Estimates for ideal, clean interfaces

crystal; method; work of separation W_sep [J/m2]
Mo2GaC(10-12) covered by dysprosium(0001); estimated r²SCAN+rVV10; 3.6
Pt3Si(10-1) covered by platinum silicide (101); estimated r²SCAN+rVV10; 3